compound	symmetry	functional	remark	result
SmZnGaO4	R3m	ML-r2SCANh	4f levels left out	estimated energy gap including spin-orbit interaction 3.81 eV
Cr2ZrO4	I4_1/a, no. 88	ML-r2SCAN shifted to the HSE06 gap	-	estimated absorption threshold measured from the band-gap energy 0.192 eV